Estimates for ideal, clean interfaces

Crystal	Method	Work of separation per unit area [J m⁻²]
P6_3/mmc BaNiO3(10-10) covered by P3_121 GeO2(10-10)	surrogate r2SCAN+rVV10	1.6
Fm-3m Au(111) covered by Fd-3m YPt2(110)	surrogate r2SCAN+rVV10	2.6